1. ErFeRbTe3 (Cmcm), Fe-on-Er antisite: ML-DD-RSH-CAM (remark: further charges may be stable; 4f levels left out) (0/−) acceptor level above the valence band 0.47 eV
2. BiPSr2Zn (P21/m), Li_Sr: ML-DFT-HSE06 (remark: further charges may be stable) (0/−) acceptor level above the valence band 0.00 eV